Estimates for ideal, clean interfaces

estimated r2SCAN+rVV10 gives an Ag(110)/TiRu(111) junction an interface separation energy of 2.94 J m-2.